The ML-estimated longitudinal sound velocity of Mn0.08Co1.92Si takes the value 6.5 km/s.